Estimated by a model fitted to DFT

estimated r²SCAN+rVV10 gives cubic SrMg(100) on top of FeB-type ZrGe(110) an ideal work of separation of 1.91 J/m^2.
estimated r²SCAN+rVV10 predicts that Pm-3m Ni3Si(110) on R-3c IrF3(10-14) (remark: this method failed a lab check: work of separation) has an ideal work of separation of 3.12 J/m^2.
estimated r²SCAN+rVV10 predicts that Cmmm Nb5B6(010) on P4/mbm Nb3B2(100) has an ideal work of separation of 5.65 J/m^2.
estimated r²SCAN+rVV10 predicts that cubic YSb(100) on top of bcc V(100) has an ideal work of separation of 2.78 J/m^2.
estimated r²SCAN+rVV10 predicts that tetragonal PdHg(111) on top of FeB-type ZrGe(001) has an ideal work of separation of 2.49 J/m^2.
estimated r²SCAN+rVV10 gives P4/mmm CuAu(001) on F-43m AlAs(110) (remark: this method failed a lab check: work of separation) an ideal work of separation of 1.89 J/m^2.
estimated r²SCAN+rVV10 predicts that β-WP₂(010) on top of rock-salt LiI(100) (remark: this method failed a lab check: work of separation) has an ideal work of separation of 0.21 J/m^2.
estimated r²SCAN+rVV10 predicts that cubic GeTe(110) on top of tetragonal LaCuOSe(102) has an ideal work of separation of 0.61 J/m^2.
estimated r²SCAN+rVV10 gives orthorhombic YGe₃(010) on top of cubic Si(100) (remark: this method failed a lab check: work of separation) an ideal work of separation of 3.19 J/m^2.
estimated r²SCAN+rVV10 predicts that tetragonal MoSi₂(101) on top of tetragonal FeNi(101) has an ideal work of separation of 4.15 J/m^2.
estimated r²SCAN+rVV10 gives orthorhombic MoP₂(010) on top of rutile IrO₂(110) an ideal work of separation of 2.34 J/m^2.
estimated r²SCAN+rVV10 gives cubic LaPd₃(110) on top of cubic Nb₃Al₂C(110) an ideal work of separation of 4.3 J/m^2.
estimated r²SCAN+rVV10 predicts that monoclinic Ir₄Si₅(101̄) on top of tetragonal Ti₂N(110) has an ideal work of separation of 4.52 J/m^2.
estimated r²SCAN+rVV10 predicts that Pnma TiSi(001) on P-3m1 MgI2(0001) (remark: this method failed a lab check: work of separation) has an ideal work of separation of 0.38 J/m^2.
estimated r²SCAN+rVV10 predicts that bcc Cs(100) on top of hexagonal TiB₂(101̄1) has an ideal work of separation of 0.78 J/m^2.
estimated r²SCAN+rVV10 gives bcc Cs(100) on top of rhombohedral NaInS₂(101̄4) (remark: this method failed a lab check: work of separation) an ideal work of separation of 0.63 J/m^2.